Neural-network predictions for known or invented materials (not first-principles results):

Formula  Method  Remark  Predicted Tauc band gap [eV]
non-crystalline La0.47Si0.24Ti0.22Hf0.07O1.765  ML-r2SCAN with HSE06's shift  a learned potential made the glass; this method failed a lab check  4.7
non-crystalline Sb0.54Te0.18Se0.28  ML-r2SCAN with HSE06's shift  a learned potential made the glass; this method failed a lab check  0.6
non-crystalline SiGeOxNy (Si:Ge = 86:14, O:N = 52:48)  ML-r2SCAN with HSE06's shift  a learned potential made the glass; this method failed a lab check  4.5
non-crystalline Al0.33La0.27Ge0.25Sn0.15O1.7  ML-r2SCAN with HSE06's shift  a learned potential made the glass; this method failed a lab check  4.6